Predictions of a model fitted to DFT for materials that may not exist.

ML-r²SCAN+rVV10 predicts that amorphous Si74Co26 oxynitride with 63% N (remark: a learned potential made the glass) has a Young modulus of 171 GPa. ML-r²SCAN+rVV10 gives bilayer YPS4 (remark: this method failed a lab check) a work of adhesion (Wad) of 0.217 J m-2. ML-r²SCAN and r²SCAN+rVV10 gives arsenic tritelluride (space group #36) a static dielectric constant κ of 26.1. ML-r²SCAN+rVV10 predicts that Cr3SeTe3 (space group #214) has a bulk modulus K of 54 GPa. ML-HSE06 predicts that PtAu2MoO6 (space group Pbcm) has a predicted bandgap energy of 1.44 eV. ML-r²SCAN gives B4LuMn (space group #55) a predicted bandgap energy of 0.00 eV. an ML model of a dielectric-dependent hybrid + spin-orbit coupling gives the SrSnxTi1−xO3 (x = 0.25)/LaxY1−xScO3 (x = 0.5) heterojunction grown on NdScO3(001) (remark: this method failed a lab check) a valence-band offset (SrSn0.25Ti0.75O3 minus La0.5Y0.5ScO3) of 0.11 eV. an ML model of the study of a defect (r²SCAN+rVV10, against HSE06's band edges) gives C on Sn's site in Mg2Sn2AsP3 (space group C2) (remark: further charges may be stable) a mid-gap defect formation energy in the most favourable chemical-potential limit of 2.77 eV. ML-r²SCAN+rVV10 with HSE06 band edges predicts that R-3m Sb2Te2Se(0001) on Pmc21 AlInN2(110) [wurtzite (10-10)], fit 2 has a valence-band offset (Sb2Te2Se minus AlInN2) of 1.09 eV. ML-r²SCAN+rVV10 with HSE06 band edges predicts that single-layer GaSe on a PdTe2 electrode (remark: this method failed a lab check) has a ΦBn of 1.32 eV. ML-r²SCAN gives Al2La2Zn (space group #12) a predicted bandgap energy of 0.00 eV. ML-r²SCAN gives AsCd2Ge2LaO12Sr2 (space group #142) an elastic shear modulus of 48.0 GPa. ML-HSE06 gives Ba7GeLu14Se31 (space group #2) a predicted bandgap energy of 1.07 eV. ML-r²SCAN predicts that amorphous Ti47Mg33Sc20 oxynitride with 6% N (remark: a learned potential made the glass) has a predicted electronic band gap taking tail states into account of 2.84 eV. ML-r²SCAN with HSE06 band edges predicts that a vacancy on the As sublattice in zinc silicon arsenide (space group #112) (remark: further charges may be stable) has a (+1/0) thermodynamic transition level above the valence band edge of 0.31 eV. ML-r²SCAN gives a dilute Te solute in Pd (space group Fm-3m) a solution enthalpy referenced to the pure solute element of -0.84 eV. ML-r²SCAN+rVV10 predicts that P4/nmm BiOCl(001) on F-43m SiGe(110) (remark: this method failed a lab check) has an ideal work of separation (W_sep) of 0.23 J m-2. ML-r²SCAN with HSE06 band edges predicts that the interface between BaGe6 and Si (100) (remark: this method failed a lab check) has a ΦBn of 0.55 eV. ML-r²SCAN with HSE06 band edges predicts that PdSi on 6H-SiC(0001) (remark: this method failed a lab check) has a ΦBn of 1.40 eV. ML-r²SCAN+rVV10 predicts that K12AgSb3Se2 (space group Immm) (at 300 K) has a lattice thermal conductivity κ_pure of isotopically pure material of 0.55 W/m-K. ML-HSE06 predicts that Hf2Zn2Ga4Si3O18 (space group P-1) has an ion-clamped dielectric constant of 3.30. ML-r²SCAN+rVV10 gives NbN (001) with a Pt (111) overlayer (remark: this method failed a lab check) a separation work of 3.39 J m-2. ML-r²SCAN predicts that Ni/Zr site exchange in B7NiZr3 (space group #63) (charge: 0) has a site-exchange energy for two neighboring atoms of 3.83 eV. ML-r²SCAN+U+rVV10 gives Cl8Fe2FrRb (space group #12) a hole effective mass mh* of 5.5 m₀. ML-r²SCAN gives Ga3Mn8O24PTa4 (space group #2) (remark: without LO-TO splitting) a highest phonon wavenumber at q = 0 (without LO–TO splitting) of 864 1/cm. ML-r²SCAN+rVV10 predicts that double-layer NaMnPO3F(OH) (remark: this method failed a lab check) has a work of adhesion (Wad) of 0.478 J m-2. ML-HSE06 predicts that the (100) surface of Bi2Ni2O5 (space group P21/c) (from the bulk band edges) has an ionization potential (IP) of 5.28 eV. ML-r²SCAN+rVV10 gives amorphous silicon sodium oxide (Na/(Si+Na) = 0.38) (remark: a learned potential made the glass) a gravimetric density of 2.35 g/cm^3. ML-HSE06 + spin-orbit coupling gives the GaAs1−xSbx (x = 0.6875)/In0.5Ga0.5As0.5Sb0.5 heterojunction grown on InP(110) (remark: this method failed a lab check) a valence-band offset (GaAs0.3125Sb0.6875 minus In0.5Ga0.5As0.5Sb0.5) of 0.00 eV. ML-HSE06 predicts that N on Te's site in Sb2TeS2 (space group R-3) (remark: further charges may be stable) has a (0/−1) thermodynamic transition level above the valence band edge of 0.02 eV. ML-r²SCAN predicts that CrSi3 (space group #160) has a ΔEf of 0.00 eV/atom. ML-r²SCAN+rVV10 predicts that single-layer GaS on an AuIn2 (111) electrode has a work of adhesion W_adh for rigid separation of 0.28 J m-2.